Rough figures, taken from calculations and perturbed at random

| Crystal | Space group | Case | Functional | Remark | Result |
|---|---|---|---|---|---|
| β-Ga2O3 | - | N substituting for O and In occupying one Ga site on neighbouring sites | approximate HSE06 | In_Ga–N_O(+5) can rearrange into a lower defect; the host may rearrange around In_Ga–N_O(+5); In_Ga–N_O(+5) may not be converged | complex binding energy, In_Ga(0) + N_O(+4) + h⁺ → In_Ga–N_O(+5) -1.66 eV |
| HfO2 | Pca21 | substitutional Al on the Hf site and La on the Hf sublattice on neighbouring sites | approximate HSE06 | the host may rearrange around Al_Hf–La_Hf(+1); the host may rearrange around La_Hf(+1) | complex binding energy for total charge +1 1.08 eV |
| bulk hexagonal BN | - | Mg on B's site next to a vacancy of N | approximate HSE06 | - | binding energy (positive if they attract) (Mg_B(-1) + v_N(-1) → Mg_B–v_N(-2)) 2.16 eV |
| A-La2O3 | - | one Zr atom in place of a host La atom with interstitial O as its nearest neighbour | approximate HSE06 | - | binding energy for Zr_La(+1) + O_i(-2) → Zr_La–O_i(-1) 0.75 eV |
| InP | - | diffusing Pt interstitials carrying total charge +1, zinc-blende, unpaired electrons: 1 | approximate r2SCAN | - | migration energy (in all three dimensions) 1.13 eV |
| wurtzite AlN | - | Hf on Al's site next to Y on Al's site | approximate HSE06 | - | reaction energy gain for Hf_Al(0) + Y_Al(0) → Hf_Al–Y_Al(0) -0.1 eV |
| bixbyite In2O3 | Ia-3 | Mo on the In site next to a vacancy on the In site | approximate HSE06 | the host may rearrange around Mo_In–v_In(+3) | binding energy (positive if they attract) (Mo_In(+3) + v_In(0) → Mo_In–v_In(+3)) 1.57 eV |
| silicon | - | B atom occupying a Si site beside an As_Si substitution | approximate HSE06 | - | binding energy of the 0 complex 0.59 eV |
| cubic GaAs | - | silicon replacing a gallium atom next to a missing arsenic atom | approximate HSE06 | Si_Ga–v_As(-1) can rearrange into a lower defect; Si_Ga–v_As(-2) can rearrange into a lower defect; Si_Ga–v_As can rearrange into a lower defect; at or just beyond a band edge in HSE06 | position of the -1/-2 level above the VBM 1.53 eV |
| argutite (GeO2) | - | O vacancy | approximate HSE06 | - | transition level above valence band (+2/0) 2.74 eV |
| wurtzite GaN | - | boron in place of one gallium atom next to carbon in place of one gallium atom | approximate HSE06 | - | neutral-state association energy 0.3 eV |
| crystalline InGaZnO4, with Ga and Zn ordered in rows | - | first-neighbour pair formed by a single Zn atom replacing Ga and Sn substituting for Ga | approximate HSE06 | - | pair binding energy at total charge 0 0.32 eV |